Estimates, from a fitted model

Columns: ML-estimated formation enthalpy per atom [eV per atom]; ML-estimated atomic volume [Å³]
Np2O3: -3.44 14.80
Th5In3: -0.38 30.5
Y2.99Th0.01Fe5O12: -2.59 11.85
PaI5: -1.01 43.4
Cs2KPuCl6: -2.38 35.5
PuCu6Si4: -0.31 14.16
K3Ac2InBr12: -2.00 34.9